(10-1)-oriented Li3Tl2Br5 surface (C2/m), from the bulk band edges by ML-r2SCAN+rVV10 → ionisation energy 6.03 eV
NbCuSi (P4/nmm), (201) surface by ML-RPBE → adsorption energy of OH calculated with the RPBE functional -0.93 eV
hexagonal CaP(10-10) deposited on tetragonal XeF2(101) by ML-r2SCAN+rVV10 (remark: this method failed a lab check) → ideal work of separation 3.20 J m⁻²
NaGeSiN3 (P2_1) by ML-r²SCAN → lattice contribution to the thermal conductivity at 300 K (directional average, single isotope per element, r2SCAN + BTE) 36 W/(m K)
(211)-oriented Fe4O5 surface (I4/mmm) by ML-r²SCAN → electron work function 4.63 eV
Mo9H18C9S38 (Cm), (001) surface, from the bulk band edges by ML-HSE → ionisation energy 5.79 eV
GdSn22SbO48 (Cm) by ML-DD-r2SCANH with spin-orbit coupling → predicted band gap 4.00 eV
Nb2Mg3Co3 (P2_1/m) by ML-r²SCAN → predicted band gap 0.00 eV
Zn2AuGa3 (Fmmm) by ML-r²SCAN → predicted band gap 0.00 eV
LiInMo3O8 (P3m1), Li vacancy by ML-HSE (remark: further charges may be stable) → charge-state transition level (0/-1) referenced to the VBM 0.72 eV
FeH3C4PO4 (Cc) by ML-HSE → ε_inf 2.73
stack with a mixed oxide of indium (75%) and dysprosium (25%) between amorphous SiO2 and amorphous HfO2 by ML-r²SCAN (remark: a learned potential made the glass; this method failed a lab check; the HfO2 is largely crystalline) → ΔVth -0.197 V
RbSr2CsTe (Pnma) by ML-r2SCAN+rVV10 → shear elastic modulus 4.45 GPa
BaHf3Al4 (P3) by ML-r2SCAN+rVV10 → heat of formation -0.26 eV atom⁻¹
amorphous Si53Al47 oxynitride with 9% N by ML-r²SCAN (remark: a learned potential made the glass) → formation energy per atom (ΔEf) -2.79 eV atom⁻¹
Bi3TeS2 (P-3m1) by ML-r2SCAN+rVV10 (remark: without LO-TO splitting) → ω_max(Γ) 234 cm⁻¹
P42/mnm RuO2(100) on Cmc21 Rb2Se3(110) by ML-r2SCAN+rVV10 with HSE06 band edges (remark: this method failed a lab check) → φBn 0.90 eV
K3Ta2Se11 (C2/c) by ML-r2SCAN+rVV10 → conduction-band effective mass 2.67 m₀
potassium tetratitanate (K2Ti4O9) (C2/m), V_O⁰ defect, at the O-rich extreme by ML-r²SCAN → formation energy E_f 5.59 eV
Ti2N/Si(110), with Ge segregated at the interface by ML-r2SCAN with HSE06 band edges (remark: this method failed a lab check) → φBn 0.40 eV
cubic ZnGa2O4(100) contacted by rhombohedral Y2C(10-14) by ML-r2SCAN+rVV10 with HSE06 band edges (remark: this method failed a lab check) → φBn 0.23 eV
junction between Sr0.5Pb0.5TiO3 and PbHf0.25Ti0.75O3, pseudomorphic on NaSbO3(001) by an ML model of a dielectric-dependent hybrid + SOC (remark: this method failed a lab check) → electron barrier from the first layer into the second layer -0.13 eV
NaTaO2 (P6_3/mmc) by ML-r2SCAN, without spin-orbit coupling, over all directions → conduction-band effective mass 1.35 m₀
amorphous Ag-Sb-Te (25 at.% Sb and 22 at.% Te, balance Ag) by ML-r2SCAN+rVV10 (remark: a learned potential made the glass) → dens. 7.89 g/cm³